# Properties predicted by machine learning

ML-r2SCAN with HSE06 band edges predicts that a S-on-Ge antisite defect in tetragonal GeS2 (I-42d) (remark: further charges may be stable) has a (0/−1) thermodynamic transition level above the valence band edge of 2.19 eV.
ML-r2SCAN meta-GGA gives amorphous B-Al-Si-O (cation ratio B:Al:Si = 46:27:27) (remark: a learned potential made the glass) an ε(0) of 4.37.
ML-r2SCAN meta-GGA gives the (01-15) rhombohedral Hf2Ti2Ni4Ag surface (R-3m) a WF of 3.92 eV.
ML-r2SCAN+rVV10 predicts that Au(111) on VC(001) (rock salt structure) (remark: this method failed a lab check) has an ideal work of separation of 1.66 J/m2.
ML-r2SCAN meta-GGA gives Ga and Ir on each other's sites in BaIrAgGa2 (P4/mmm) (charge: 0) a formation energy of a close antisite pair of 2.22 eV.
ML-r2SCAN and r2SCAN+rVV10 gives orthorhombic CdAlAsSe (Pca2_1) a static εr of 10.2.
ML-r2SCAN meta-GGA gives trigonal Tm2GaSiSe4 (P-3m1) (remark: 4f levels left out) an estimated bandgap energy of 0.99 eV.
ML-r2SCAN+rVV10 with HSE06 band edges predicts that Ga(010) in contact with LaGaO3(010) has an n-type Schottky barrier height of 2.32 eV.
ML-r2SCAN+U predicts that triclinic GaFeV(P2O7)2 (P1) (300 K) has a lattice thermal conductivity κl in the absence of isotopic disorder of 3.21 W/m·K.
ML-r2SCAN meta-GGA gives Bi4CdS7 (P-3m1) an electronic contribution to the dielectric constant from r2SCAN of 11.0.
ML-r2SCAN+rVV10 gives amorphous (Si0.57Zr0.43)O2 (remark: a learned potential made the glass) a dens. of 3.50 g cm⁻³.
ML-r2SCAN+rVV10 with HSE06 band edges gives monolayer ZrNCl on VN(100) (remark: this method failed a lab check) an n-type Schottky barrier height of 0.09 eV.
an ML model of the study of a defect (r2SCAN+rVV10, against HSE06's band edges) gives Bi incorporated on the Se sublattice in monoclinic SiSeS (P2_1/c) (remark: further charges may be stable) a defect formation energy for a midgap Fermi level, minimized over the allowed atomic chemical potentials of 1.67 eV.
ML-r2SCAN+rVV10 gives h-BN monolayer supported on ZrTe2 an unrelaxed W_sep of 0.25 J/m2.
ML-r2SCAN with HSE06 band edges predicts that Si on O's site in BPO4 (I-4) (in the growth that favours it most) (remark: further charges may be stable) has a ΔHf (EF = E_VBM + Eg/2) of 5.79 eV.
ML-r2SCAN+rVV10 with HSE06 band edges predicts that Sb(0001) in contact with LaOCl(001) has an n-type Schottky barrier height of 2.00 eV.
ML-r2SCAN with HSE06 band edges gives the Be4B/Si(001) metal-semiconductor junction, with interfacial Sn (remark: this method failed a lab check) an n-type Schottky barrier height of 0.39 eV.
ML-r2SCAN meta-GGA gives tetragonal V5Ni4Na (P4/mmm) an unscreened plasma frequency of 3.30 eV.
ML-r2SCAN meta-GGA predicts that a neutral Al vacancy defect in cubic Mg3Ti2Al18 (Fd-3m) (Al-rich regime) has a defect formation energy of 0.65 eV.
ML-r2SCAN+rVV10 gives triclinic Ti4Tl4Bi2PbO15 (P1) a hole effective mass of 1.42 m₀.
ML-r2SCAN meta-GGA gives a film of ZrSi on a-SiO2 (remark: a learned potential made the glass) a rigid work of separation of 1.34 J/m2.
ML-r2SCAN meta-GGA predicts that orthorhombic Y2Hf2CuAg2Te8 (Ima2) has an enthalpy of formation of -0.89 eV atom⁻¹.
ML-r2SCAN+rVV10 predicts that the (11-20) trigonal Cu2Mo2Te5 surface (P3) has a WF of 4.85 eV.
ML-r2SCAN+rVV10 predicts that SnSe2 monolayer supported on TiC(100) has an unrelaxed W_sep of 0.62 J/m2.